ML estimates for known or invented materials (not first-principles results).

PdTc3IBr7 (P4/nmm) (at 300 K) was studied in ML-r²SCAN+rVV10, where its isotopically pure lattice thermal conductivity equals 1.0 W/(m K). Within ML-r²SCAN+rVV10, Cs3Ce2GdHg3Te9 (Cmcm) (temperature: 300) is found to have a mean lattice thermal conductivity with one isotope of each element at 300 K by the Boltzmann equation in r2SCAN of 0.5 W/(m K). Zn2Te6SO21 (Pmn2_1) (at 300 K) was studied in ML-r²SCAN+rVV10, where its isotopically pure lattice thermal conductivity equals 3 W/(m K). Li6MgO4 (Amm2) (at 300 K) was studied in ML-r²SCAN+rVV10, where its isotopically pure lattice thermal conductivity equals 8 W/(m K). Within ML-r²SCAN+rVV10, AuCuGeSe3 (Iba2) (at 300 K) is found to have an isotopically pure lattice thermal conductivity of 1.1 W/(m K). Within ML-r²SCAN+rVV10, P2O3 (phosphorus trioxide) (P2_1/c) (at 300 K) is found to have an isotopically pure lattice thermal conductivity of 3.0 W/(m K). Within ML-r²SCAN+U, SeZrO3 (R-3) (at 300 K) is found to have an isotopically pure lattice thermal conductivity of 4 W/(m K). NbVSiO5 (C2/c) (at 300 K) was studied in ML-r²SCAN+U, where its isotopically pure lattice thermal conductivity equals 11 W/(m K). Within ML-r²SCAN+U, NiCdCr3Cs2F15 (Pc) (at 300 K) is found to have an isotopically pure lattice thermal conductivity of 1.2 W/(m K). Within ML-DFT-r2SCAN, AgBaBr3 (Pnma) (temperature: 300) is found to have a mean lattice thermal conductivity with one isotope of each element at 300 K by the Boltzmann equation in r2SCAN of 0.4 W/(m K). Within ML-DFT-r2SCAN, LaLi6Sb3 (F-43m) (temperature: 300) is found to have a mean lattice thermal conductivity with one isotope of each element at 300 K by the Boltzmann equation in r2SCAN of 2.1 W/(m K). Bi4Te5S (Cm) (at 300 K) was studied in ML-r²SCAN+rVV10, where its isotopically pure lattice thermal conductivity equals 1.2 W/(m K).